Learned estimates of DFT results for known or invented materials (not calculations):

We ran ML-r2SCAN+rVV10 on AgMg2InTe4 [I-42m] and found that its mh* is 0.84 m₀.
When TlLaCu2F8 [I422] is calculated with ML-r2SCAN, the mh* is 8.5 m₀.
When Ca2YAsSe5 [Cmc21] is calculated with ML-r2SCAN+rVV10, the mh* is 0.55 m₀.
We ran ML-r2SCAN on Rb3CeAc3O8 [R-3m] and found that its mh* is 2.39 m₀.
We ran ML-r2SCAN+rVV10 on CaGa2Se4 [I422] and found that its mh* is 0.71 m₀.
We ran ML-r2SCAN+U+rVV10 on Mn2Al3InBr3Cl12 [Fmm2] and found that its mh* is 9.5 m₀.
We ran ML-r2SCAN+U on SrAg2NiF6 [P21/c] and found that its mh* is 11.9 m₀.
When Rb4TiSe4 [I-42m] is calculated with ML-r2SCAN+rVV10, the mh* is 4.6 m₀.
We ran ML-r2SCAN+rVV10 on CaPbO3 [Fddd] and found that its mh* is 2.48 m₀.
When ZnCd3B27Te28 [R3m] is calculated with ML-r2SCAN, the mh* is 1.04 m₀.
We ran ML-r2SCAN+rVV10 on Rb2CaCe2S6 [C2/m] and found that its mh* is 3.02 m₀.
We ran ML-r2SCAN+rVV10 on Ba2YFe2PSe4S5 [C2/m] and found that its mh* is 2.38 m₀.